These calculated values have been blurred a little, so none is exact

wurtzite GaN in P63mc, complex of the S_N substitutional defect and Sn at a site normally held by Ga at nearest-neighbour separation by approximate HSE06 → ε(+2/+1) − E_V 2.51 eV
monoclinic HfO2, C substituting for O beside a C atom occupying an O site by approximate HSE06 (remark: C_O–C_O(+4) has rearranged away from the named sites; a level of C_O–C_O may be missing) → position of the +4/+2 level above the VBM 2.06 eV
β-Ga2O3, substitutional N on the O site paired with a single Si atom replacing Ga at nearest-neighbour distance by approximate HSE06 → thermodynamic +2/+1 level above the valence band 0.71 eV
wurtzite AlN, substitutional Ca on the Al sublattice by approximate HSE06 → transition level above valence band (0/-1) 1.31 eV
cubic Y2O3 in Ia-3, single Al atom replacing Y and Ca at a site normally held by Y on neighbouring sites by approximate HSE06 → (0/-1) level measured from the valence band maximum 0.87 eV
α-quartz SiO2, V_Si-Li_i complex by approximate HSE06 (remark: the host may rearrange around v_Si–Li_i(-1)) → ε(-1/-2) above the valence band maximum 4.15 eV
diamond, vacant C site as a nearest neighbour of Al occupying one C site by approximate HSE06 → ε(0/-1) referenced to the valence band edge 1.24 eV